Estimates, from a fitted model

For each compound: ML-estimated formation enthalpy [eV per atom]; ML-estimated highest phonon frequency [cm⁻¹]; ML-estimated bulk modulus [GPa]; ML-estimated atomic volume [Å³]; ML-estimated hardness [GPa]
Fe2MnSn = -0.03 251 111 13.94 4.19
PSi2 = -0.18 535 56 19.50 8.2
P2S3 = -0.25 557 13.7 23.1 0.53
Pt3Ru = 0.04 191 278 14.66 1.21
Cl4O4 = -0.15 908 6.7 21.2 0.59
LiRhS2 = -0.92 374 77 15.62 3.32
C2Ti = -0.37 993 214 9.55 25.0
BBr4Cs = -1.22 636 8.3 35.1 0.59